Estimates, from a fitted model

For each compound: ML-estimated band gap [eV]; ML-estimated melting point [K]; ML-estimated Youngs modulus [GPa]
PtSeS: 0.85 1238 78
SnZr<sub>0.25</sub>Ti<sub>0.75</sub>Se<sub>3</sub>: 0.69 1120 46.2
Rb<sub>2</sub>PdS<sub>2</sub> (space group P-3m1, #164): 1.81 1119 45.3
EuSiSe<sub>3</sub>: 2.02 1280 47.8
Sb<sub>2</sub>PdF<sub>12</sub>: 2.76 570 34.4
Si<sub>4</sub>H<sub>19</sub>Na<sub>19</sub>Hg<sub>7</sub>N<sub>4</sub>Se<sub>19</sub>: 2.31 693 26.7
CdLaCsSe<sub>3</sub>: 2.74 1361 31.8
Cs4Pb0.9Sb0.1Br6: 3.78 835 14.2
Gd2Ti3ZnO10: 3.47 1794 198
GdIn<sub>0.3</sub>Ga<sub>0.7</sub>O<sub>3</sub> (space group Pnma, #62): 4.84 2040 187
FeGa<sub>2.64</sub>Al<sub>0.36</sub> (space group P4<sub>2</sub>/mnm, #136): 0.41 1056 175
HoSbO<sub>4</sub> (space group Cmmm, #65): 4.26 2091 198
NaGaSe<sub>2</sub>O<sub>8</sub>: 4.59 881 65
Sr<sub>2.98</sub>Ba<sub>0.02</sub>Be<sub>2</sub>O<sub>5</sub>: 5.85 1934 136
Fe<sub>4</sub>Cs<sub>3</sub>O<sub>7</sub>: 2.57 1545 65
AlRbSe<sub>2</sub>: 3.53 1130 22.2